Machine-learning estimates, not calculations

estimated r²SCAN+rVV10 gives Na(110) on TiSi(210) (FeB structure) (remark: this method has passed no lab check, and failed one on pairs that react) an interfacial cleavage energy of 1.1 J m-2.

estimated r²SCAN+rVV10 gives the Be(0001)/AgCl(100) interface (remark: this method failed a lab check: work of separation) a work of separation (WoS) of 1.1 J m-2.

estimated r²SCAN+rVV10 gives the Th₃P₄(110)/cubic CdS(110) interface a work of separation (WoS) of 1 J m-2.

estimated r²SCAN+rVV10 gives Pnma NiSi(011) on P4/mmm CoPt(001) a work of separation (WoS) of 3.7 J m-2.

estimated r²SCAN+rVV10 predicts that Cmcm LaRh(001) on I41/amd Sn(110) has a work of separation (WoS) of 2.3 J m-2.

estimated r²SCAN+rVV10 gives the NbTe₄(100)/K₂PtCl₆(100) interface (remark: this method failed a lab check: work of separation) a work of separation (WoS) of 0.2 J m-2.

estimated r²SCAN+rVV10 predicts that the Se(101̄0)/K₂O(111) interface has a work of separation (WoS) of 0.4 J m-2.

estimated r²SCAN+rVV10 predicts that Sr(001)/VB(111) (remark: this method has passed no lab check, and failed one on pairs that react) has an interfacial cleavage energy of 2 J m-2.

estimated r²SCAN+rVV10 predicts that the Ni₂Ge(001)/MgTiO₃(011̄2) interface (remark: this method failed a lab check: work of separation) has a work of separation (WoS) of 1.5 J m-2.

estimated r²SCAN+rVV10 predicts that the LiNbO₂(0001)/Na₂PtO₂(011) interface has a work of separation (WoS) of 1.8 J m-2.

estimated r²SCAN+rVV10 gives Im-3m Ta(100) on Pm-3n V3Sb(100) a work of separation (WoS) of 4.4 J m-2.

estimated r²SCAN+rVV10 gives the Nb₃Au(111)/CuCl(111)A interface (remark: this method failed a lab check: work of separation) a work of separation (WoS) of 2.4 J m-2.